Estimates from a network trained on simulations for possibly hypothetical materials (not first-principles results).

According to ML-DFT-HSE06, the barium self-interstitial in WBa2O5 (space group Pnma) (remark: further charges may be stable) has a transition level above valence band (+1/0) of 4.01 eV.
At the ML-r²SCAN with HSE06 band edges level, nitrogen substituting for oxygen in In2SrO4 (space group Pnma) (remark: further charges may be stable) shows a transition level above valence band (+1/0) of 0.99 eV.
At the ML-r²SCAN+rVV10 with HSE06 band edges level, iron substituting for niobium in NbAgRb2S4 (space group Fddd) (remark: further charges may be stable) shows a transition level above valence band (+1/0) of 0.43 eV.
At the ML-r²SCAN with HSE06 band edges level, cobalt substituting for magnesium in Mg3BN3 (space group P4/mmm) (remark: further charges may be stable) shows a transition level above valence band (+1/0) of 0.44 eV.
At the ML-r²SCAN+rVV10 with HSE06 band edges level, barium substituting for cesium in TmCsS2 (space group R-3m) (remark: further charges may be stable; 4f levels left out) shows a transition level above valence band (+1/0) of 2.98 eV.
At the ML-r²SCAN with HSE06 band edges level, Te on B's site in CuBTeS (space group Cc) (remark: further charges may be stable) shows a transition level above valence band (+1/0) of 0.70 eV.
At the ML-DFT-HSE06 level, Cl on O's site in SrHfO3 (space group Pnma) (remark: further charges may be stable) shows a transition level above valence band (+1/0) of 5.83 eV.
At the ML-DD-RSH-CAM level, gadolinium substituting for zinc in V2Zn2O7 (space group C2/c) (remark: further charges may be stable; 4f levels left out) shows a transition level above valence band (+1/0) of 3.52 eV.
According to ML-DFT-HSE06, samarium substituting for rubidium in ordered Rb0.5Na2.5P (space group Immm) (remark: further charges may be stable; 4f levels left out) has a transition level above valence band (+1/0) of 0.89 eV.
At the ML-r²SCAN+rVV10 with HSE06 band edges level, niobium substituting for phosphorus in RhPSe (space group Pca21) (remark: further charges may be stable) shows a transition level above valence band (+1/0) of 0.42 eV.
According to ML-r²SCAN+rVV10 with HSE06 band edges, niobium substituting for hafnium in ordered Hf0.75Zr0.25S2 (space group R-3m) (remark: further charges may be stable) has a transition level above valence band (+1/0) of 1.07 eV.
At the ML-r²SCAN+rVV10 with HSE06 band edges level, Sr on Ag's site in Ag2In2SeS3 (space group C2) (remark: further charges may be stable) shows a transition level above valence band (+1/0) of 1.34 eV.
According to ML-DD-RSH-CAM, a tellurium vacancy in ordered Cd0.25Zn0.75Te (space group P-4m2) (remark: further charges may be stable) has a transition level above valence band (+1/0) of 0.93 eV.
According to ML-DFT-HSE06, aluminum substituting for silicon in SiTeS (space group P21/c) (remark: further charges may be stable) has a transition level above valence band (+1/0) of 0.38 eV.
According to ML-PBE0, niobium substituting for hafnium in HfGeO4 (space group I41/amd) (remark: further charges may be stable) has a transition level above valence band (+1/0) of 3.87 eV.
According to ML-r²SCAN with HSE06 band edges, chlorine substituting for oxygen in AuAgSr4O6 (space group Cmcm) (remark: further charges may be stable) has a transition level above valence band (+1/0) of 1.88 eV.
According to ML-r²SCAN with HSE06 band edges, Si on Mg's site in MgSi2O5 (space group Ccc2) (remark: further charges may be stable) has a transition level above valence band (+1/0) of 4.71 eV.
According to ML-r²SCAN with HSE06 band edges, oxygen substituting for bromine in Sn2KI4Br (space group I4/mcm) (remark: further charges may be stable) has a transition level above valence band (+1/0) of 0.44 eV.
At the ML-r²SCAN with HSE06 band edges level, fluorine substituting for oxygen in Pt3Ba2O8 (space group R-3m) (remark: further charges may be stable) shows a transition level above valence band (+1/0) of 1.05 eV.
According to ML-r²SCAN with HSE06 band edges, interstitial O in TaVO5 (space group P21/c) (remark: further charges may be stable) has a transition level above valence band (+1/0) of 1.66 eV.
At the ML-DFT-HSE06 level, interstitial Hf in Hf3TiO8 (space group I-42m) (remark: further charges may be stable) shows a transition level above valence band (+1/0) of 4.44 eV.
According to ML-DD-RSH-CAM, magnesium substituting for hafnium in HfO2 (space group P21/c) (remark: further charges may be stable) has a transition level above valence band (+1/0) of 1.45 eV.
At the ML-DFT-HSE06 level, terbium substituting for strontium in SrSe (space group Fm-3m) (remark: further charges may be stable; 4f levels left out) shows a transition level above valence band (+1/0) of 3.05 eV.
At the ML-r²SCAN with HSE06 band edges level, tellurium substituting for oxygen in MgSeO3 (space group Pnma) (remark: further charges may be stable) shows a transition level above valence band (+1/0) of 2.03 eV.
At the ML-DD-RSH-CAM level, an oxygen vacancy in CaSrN4O12 (space group Pa-3) (remark: further charges may be stable) shows a transition level above valence band (+1/0) of 3.54 eV.
At the ML-DFT-HSE06 level, hydrogen in an interstitial position in AuAg3SeS (space group I213) (remark: further charges may be stable) shows a transition level above valence band (+1/0) of 1.01 eV.
At the ML-DD-RSH-CAM level, S vacancy in Cd2SeS (space group I-42d) (remark: further charges may be stable) shows a transition level above valence band (+1/0) of 1.62 eV.
At the ML-DFT-HSE06 level, a sulfur-on-lithium antisite defect in AlZn2LiS4 (space group I-4) (remark: further charges may be stable) shows a transition level above valence band (+1/0) of 1.24 eV.
At the ML-DFT-HSE06 level, antimony substituting for germanium in BaGeSiS4 (space group P21/m) (remark: further charges may be stable) shows a transition level above valence band (+1/0) of 2.19 eV.
At the ML-DFT-HSE06 level, F on O's site in HfMo2O8 (space group C2/c) (remark: further charges may be stable) shows a transition level above valence band (+1/0) of 3.31 eV.
According to ML-r²SCAN with HSE06 band edges, niobium substituting for potassium in V5K3O14 (space group P31m) (remark: further charges may be stable) has a transition level above valence band (+1/0) of 3.26 eV.
According to ML-DD-RSH-CAM, Pa on Ba's site in Sr4BaO5 (space group I4/m) (remark: further charges may be stable) has a transition level above valence band (+1/0) of 5.61 eV.